Machine-learning estimates (not first-principles results):

Calculations on SnNiCl6 in Im-3m with ML-r2SCAN+U yield a largest phonon band gap of 20 cm^-1. With ML-r2SCAN, we obtain for InAu$_{3}$ in Pm$\bar{3}$m a largest phonon band gap of 2 cm^-1. With ML-r2SCAN, we obtain for Mg3FeGaO6 in R3m a largest phonon band gap of 0 cm^-1. With ML-r2SCAN+rVV10, we obtain for Mg$_{3}$BiAs in P$\bar{3}$ a largest phonon band gap of 6 cm^-1. With ML-r2SCAN+rVV10, we obtain for CsAg$_{3}$Te$_{2}$ in C2/m a largest phonon band gap of 4 cm^-1. Calculations on SbMnO3 in C2/c with ML-r2SCAN+U yield a largest phonon band gap of 8 cm^-1. With ML-r2SCAN, we obtain for BaScS2F in P4/mmm a largest phonon band gap of 13 cm^-1. Calculations on KAg(CN)2 in C2/c with ML-r2SCAN yield a largest phonon band gap of 1697 cm^-1. With ML-r2SCAN, we obtain for KInSe$_{2}$ in R$\bar{3}$m a largest phonon band gap of 0 cm^-1. Calculations on MoO(SbO$_{4}$) in P4/n with ML-r2SCAN+U+rVV10 yield a largest phonon band gap of 196 cm^-1. Calculations on silver niobate in C2/c with ML-r2SCAN yield a largest phonon band gap of 34 cm^-1. Calculations on dysprosium oxide in R$\bar{3}$c with ML-r2SCAN yield a largest phonon band gap of 25 cm^-1. With ML-r2SCAN, we obtain for LaZr7Sn14C in P-6m2 a largest phonon band gap of 122 cm^-1. Calculations on Ag3PTe2S2 in Pmn21 with ML-r2SCAN+rVV10 yield a largest phonon band gap of 109 cm^-1. With ML-r2SCAN, we obtain for BaZnSnF$_{6}$ in P3 a largest phonon band gap of 13 cm^-1. With ML-r2SCAN, we obtain for Ni$_{2}$AgGeBiF$_{11}$ in Fm$\bar{3}$m a largest phonon band gap of 37 cm^-1.